ML-r2SCAN meta-GGA predicts that La3Mg5Zn10Rh3 [P-4n2] has a daylight through a 10 nm film of 26 %.